Estimates, from a fitted model

The ML-estimated fundamental gap of KP3(SeO6)2 at room temperature is 5.7 eV. The ML-estimated fundamental gap of P0.8As0.2 at room temperature is 0.47 eV.